Surrogate-model predictions

4H-SiC (space group P63mc), Y_C-F_C by ML-predicted HSE06 hybrid DFT -> E_bind (E_F at the VBM, isolated defects minus complex) -0.45 eV
HfO2 (space group Pca21), Re on Hf's site next to interstitial H by ML-estimated HSE06 hybrid DFT -> E_bind (Re_Hf[-2] + H_i[-1] → (Re_Hf–H_i)[-3], isolated defects minus complex) 0.24 eV
monoclinic ZrO2 (space group P21/c), K_i-Cd_Zr by estimated HSE06 hybrid DFT -> E_bind (Cd_Zr[+1] + K_i[+1] → (Cd_Zr–K_i)[+2], isolated defects minus complex) 0.29 eV
Si, Si_i-Fe_i by ML-HSE06 hybrid DFT (remark: shallow levels aren't counted) -> (0/-1) CTL below the CBM 0.04 eV
alpha-Al2O3 (space group R-3c), Cd on Al's site next to F on O's site by ML-predicted HSE06 hybrid DFT -> E_bind (Cd_Al[-1] + F_O[-1] → (Cd_Al–F_O)[-2], isolated defects minus complex) 1 eV
GaN, N_i-Sc_Ga by ML-HSE06 hybrid DFT -> E_bind (Sc_Ga[0] + N_i[+1] → (Sc_Ga–N_i)[+1], isolated defects minus complex) 0.21 eV